Surrogate-model predictions

ML-estimated r²SCAN+rVV10 run on P21/m NbSe3(001) deposited on Pm-3n W(100) finished: work of separation = 3.04 J m-2
ML-estimated r²SCAN+rVV10 run on P-31m PbSb2O6(11-20) deposited on F-43m ZnS(110) finished: work of separation = 1.13 J m-2